Surrogate-model predictions for possibly hypothetical materials (not simulated directly):

Calculations on Zr₅Al₃C(101̄0) (P6₃/mcm) on top of Ca₄Sb₂O(001) (I4/mmm) with ML-r²SCAN+rVV10 (remark: this method failed a lab check) yield a work of separation of 1.14 J/m².

With ML-r²SCAN+rVV10, we obtain for Tc(0001) (P6₃/mmc) on top of SrF₂(110) (Fm3̄m) (remark: this method failed a lab check) a work of separation of 0.62 J/m².

Calculations on Sn(100) (I4₁/amd) on top of ZnAs(010) (Pbca), lattice match 2 with ML-r²SCAN+rVV10 (remark: this method failed a lab check) yield a work of separation of 0.72 J/m².

With ML-r²SCAN+rVV10, we obtain for IrP₃(100) (Im3̄) on top of LuMg(100) (Pm3̄m) (remark: this method failed a lab check) a work of separation of 4.06 J/m².

Calculations on Co₂AlSi₂(011̄1) (P3̄m1) on top of BeS(110) (F4̄3m) with ML-r²SCAN+rVV10 (remark: this method failed a lab check) yield a work of separation of 0.67 J/m².

Calculations on CuRhO₂(101̄4) (R3̄m) on top of GaP(110) (F4̄3m) with ML-r²SCAN+rVV10 (remark: this method failed a lab check) yield a work of separation of 1.85 J/m².

Calculations on P63/mmc GaS(0001) on F-43m AlAs(110) with ML-r²SCAN+rVV10 (remark: this method failed a lab check) yield a work of separation of 0.19 J/m².

With ML-r²SCAN+rVV10, we obtain for Zr₅Si₃(0001) (P6₃/mcm) on top of Sr₂GeSe₄(100) (Ama2) (remark: this method failed a lab check) a work of separation of 2.35 J/m².

With ML-r²SCAN+rVV10, we obtain for CaSnF₆(011̄2) (R3̄) on top of SrZnO₂(001) (Pnma) (remark: this method failed a lab check) a work of separation of 1.33 J/m².

With ML-r²SCAN+rVV10, we obtain for ScGe(010) (Cmcm) on top of Zr₂Ni(211) (I4/mcm) (remark: this method failed a lab check) a work of separation of 2.75 J/m².

With ML-r²SCAN+rVV10, we obtain for Al(100) (Fm3̄m) on top of MnBi(101̄1) (P6₃/mmc) (remark: this method failed a lab check) a work of separation of 1.74 J/m².

With ML-r²SCAN+rVV10, we obtain for P63/mmc Sm(0001) on Pm-3m BaSnO3(100) (remark: this method failed a lab check) a work of separation of 3.86 J/m².

Calculations on Pm-3m AuZn(111) on Fm-3m Rb2O(100) with ML-r²SCAN+rVV10 (remark: this method failed a lab check) yield a work of separation of 0.78 J/m².

Calculations on P-3m1 AgScSe2(10-10) on Pm-3m SrTiO3(110) with ML-r²SCAN+rVV10 (remark: this method failed a lab check) yield a work of separation of 1.20 J/m².

Calculations on YScO₃(110) (Pnma) on top of ZnTe(110) (F4̄3m) with ML-r²SCAN+rVV10 (remark: this method failed a lab check) yield a work of separation of 0.77 J/m².

Calculations on WN(101̄2) (P6̄m2) on top of InP(110) (F4̄3m) with ML-r²SCAN+rVV10 (remark: this method failed a lab check) yield a work of separation of 2.70 J/m².